Machine-learning estimates, not calculations

According to surrogate r2SCAN+rVV10, P21/m TiS3(10-1) on I4/mcm Ba3SiO5(001) has a work of separation of 0.75 J/m².